These calculated values have been blurred a little, so none is exact.

The approximate HSE06 hybrid DFT prediction for the complex binding energy (neutral pair from neutral constituents, positive = bound) of As on Ge's site next to F on O's site in rutile GeO2 (P42/mnm) is 1.16 eV.
We report the approximate r2SCAN meta-GGA segregation energy from bulk Ge for Zn_Ge at the GaAs/Ge(001) heterointerface (0.78×10¹⁴/cm²) as -0.7 eV.
The approximate r2SCAN meta-GGA functional places the energy at the substitutional site in the third Si atomic layer relative to the main interface site for N in place of Ge or Si at the interface of Si0.75Ge0.25 on Si(110) (1.19×10¹⁴ per cm²) (remark: another sort of site lies lower; the alloy is an ordered stand-in) at 0.3 eV.
Method: approximate r2SCAN meta-GGA; property: ΔEm for 3D migration; structure: migration of the Si_Ca–Va_Ca pair in CaF2 (calcium difluoride) (#225, fluorite-type, charge state 0); value: about 1.92 eV.
Based on approximate r2SCAN meta-GGA, the energy change on moving the impurity from the main interface site to a substitutional site in the germanium interior for substitutional Tl on Ge or Si sites at the Ge/Si(110) interface (1.59×10¹⁴/cm²) is estimated at about -0.1 eV.
Question: For Si0.625Ge0.375/Si0.8125Ge0.1875 on Ge(001), what is the valence band offset (Si0.625Ge0.375 relative to Si0.8125Ge0.1875) in approximate HSE06 with spin–orbit coupling? Answer: 0.1 eV.
We report the approximate r2SCAN+rVV10 with HSE06 band edges valence band offset (Ba3As2O8 relative to La2O3) for rhombohedral Ba3As2O8(01-12) on top of cubic La2O3(110) as about -0.8 eV.
The predicted conduction band offset (TiO2 relative to Bi2GeO5) for TiO2(112) (I41/amd) on top of orthorhombic Bi2GeO5(100), using approximate r2SCAN+rVV10 with HSE06 band edges, is about 0.08 eV.
Applied to orthorhombic KAs(001) on top of tetragonal Ba3In2O6(001), approximate r2SCAN+rVV10 with HSE06 band edges gives the conduction band offset (KAs relative to Ba3In2O6) as about 0.91 eV.
Using approximate r2SCAN meta-GGA, we find that the E_seg at the most stable site for Co-doped Mo at 700 K is about -1.5 eV.
Applied to YAg on GaN(0001) (remark: this method failed its lab check), approximate r2SCAN with HSE06 band edges gives the p-type SBH as about 3.01 eV.
